Estimates, from a fitted model

Columns: ML-estimated highest zone-center phonon frequency [wavenumbers]; ML-estimated volume per atom [Å³/atom]; ML-estimated total thermal conductivity [W/(m K)]; ML-estimated bulk modulus [GPa]
TbMn0.9Pd0.1O3 651, 11.69, 2.86, 174
orthorhombic Ba4Ga2FeO6F4 (#62) 704, 15.68, 1.82, 82
cubic Ca3PF3 (#214) 365, 18.19, 3.74, 62
CrMoPO7 1204, 13.21, 3.22, 63
Ta2S5 476, 20.2, 2.99, 41.2
rhombohedral Mn0.978Co0.0006Fe0.0154Mg0.006CO3 (#167) 1434, 10.29, 4.30, 111
rhombohedral Zn2Ho3Sb3O14 (#166) 800, 12.05, 2.32, 172
Cs6CaCr4O16 951, 19.76, 1.18, 28.4